formula  space group  method  remark  result
monoclinic B1 Cu1 S2  Cc, no. 9  ML-r2SCAN+rVV10  -  average linear thermal expansivity at T = 300 K 9 10⁻⁶/K
amorphous tantalum-germanium-arsenic-sulfur (9 at.% Ta, 29 at.% Ge, 26 at.% As and 36 at.% S)  -  ML-r2SCAN+D3  a learned potential made the glass  energy of formation (E_form) -0.2 eV/atom